Estimates from a network trained on simulations for known or invented materials (not calculations):

Fe(110) on LaOBr(001) (matlockite structure) | ML-r²SCAN+rVV10 with HSE06 band edges | electron Schottky barrier 1.29 eV
RuAl(110) on PbF2(111) (fluorite structure) | ML-r²SCAN+rVV10 with HSE06 band edges | electron Schottky barrier 2.31 eV
Ba2Ca2Ga3Al3O12Te [P23] | ML-r2SCAN | enthalpy of formation -2.83 eV per atom
Zr4ScTi3Bi2Sb2 [P4] | ML-r2SCAN | enthalpy of formation -0.57 eV per atom
Mg9O12Y2 [Cmcm] | ML-HSE06 | enthalpy of formation -2.91 eV per atom
H10Li2N10O8S2 [P21/c] | ML-HSE06 | estimated bandgap energy 4.26 eV
sulvanite-type copper vanadium selenide, Mg atom occupying a Cu lattice site (Mg_Cu) | ML-r²SCAN with HSE06 band edges (remark: further charges may be stable) | (+1/0) thermodynamic transition level above the valence band edge 0.70 eV
amorphous niobium titanium tantalum oxide (Ti/(Nb+Ti+Ta) = 0.29, Ta/(Nb+Ti+Ta) = 0.2) | ML-r²SCAN+rVV10 (remark: a learned potential made the glass) | energy of formation ΔE_f -3.00 eV per atom
Mn5O12Pt2 [Pm] | ML-r²SCAN+rVV10 | shear modulus μ 66 GPa
Ba6Cs2F18H2Mg3 (0001) [P-3m1], from the bulk band edges | ML-HSE06 | ionization potential 5.46 eV
Li3S14V4W3 [P-6] | ML-r²SCAN+rVV10 | shear modulus μ 35.3 GPa
amorphous Y0.6Dy0.4O1.29N0.14/GaAs stack | ML-r²SCAN with hybrid band edges (remark: a learned potential made the glass; this method failed a lab check; 4f levels left out) | electron barrier height 1.61 eV